film of Pd5In3 on SiGe (001); ML-DFT (r2SCAN); interface energy E_int: 0.5 J m-2
film of PtSn on BeTe (001); ML-DFT (r2SCAN); interface energy E_int: 0.9 J m-2
film of Ni2Ga3 on GaSb (110); ML-DFT (r2SCAN); interface energy E_int: 1.0 J m-2
film of Ni3Ge on GaP (001); ML-DFT (r2SCAN); interface energy E_int: 0.9 J m-2
film of BaSi on Ga2AsP (110); ML-DFT (r2SCAN); interface energy E_int: -0.4 J m-2
film of Ta5B6 on CdZnTe2 (001); ML-DFT (r2SCAN); interface energy E_int: 1.7 J m-2
film of TaNi2 on GaSb (001); ML-DFT (r2SCAN); interface energy E_int: 0.9 J m-2
film of MoNi4 on ZnO (10-10); ML-DFT (r2SCAN); interface energy E_int: 2.0 J m-2
film of Zr2Ga on CdSe (0001); ML-DFT (r2SCAN); interface energy E_int: -0.6 J m-2
film of Nb5Sb4 on Ge (001); ML-DFT (r2SCAN); interface energy E_int: 0.9 J m-2
ScNi5 on InAs(110); ML-DFT (r2SCAN); interface energy E_int: 0.3 J m-2
film of Ni2B on BP (110); ML-DFT (r2SCAN); interface energy E_int: 1.9 J m-2
film of ScRu on ZnO (10-10); ML-DFT (r2SCAN); interface energy E_int: -2.4 J m-2
film of ZrIr2 on GaP (001); ML-DFT (r2SCAN); interface energy E_int: 0.6 J m-2
film of Y3Si5 on GaP (110); ML-DFT (r2SCAN); interface energy E_int: -0.1 J m-2
film of TiSi on ZnSe (110); ML-DFT (r2SCAN); interface energy E_int: 0.6 J m-2
film of W on BeTe (001); ML-DFT (r2SCAN); interface energy E_int: 2.4 J m-2
film of MgY on InGaAs2 (001); ML-DFT (r2SCAN); interface energy E_int: -2.1 J m-2
film of Ag on AlGaN2 (0001); ML-DFT (r2SCAN); interface energy E_int: 1.7 J m-2
film of VPt2 on ZnSe (001); ML-DFT (r2SCAN); interface energy E_int: 1.4 J m-2
film of Er3Si5 on InAs (110); ML-DFT (r2SCAN); interface energy E_int: 0.0 J m-2
film of RuB2 on Ge (110); ML-DFT (r2SCAN); interface energy E_int: 1.2 J m-2
film of PdBi2 on BP (110); ML-DFT (r2SCAN); interface energy E_int: 1.6 J m-2
film of Mo2B on 6H-SiC (0001); ML-DFT (r2SCAN); interface energy E_int: 2.5 J m-2